Output of a DFT surrogate for possibly hypothetical materials:

With ML-DFT-r2SCAN, we obtain for monoclinic Ti2Hf4Si3N3 [C2/c, No. 15] a free-carrier plasma frequency of 3.9 eV. With ML-DFT-r2SCAN, we obtain for trigonal Ti3PNS [P-3m1, No. 164] a free-carrier plasma frequency of 2.6 eV.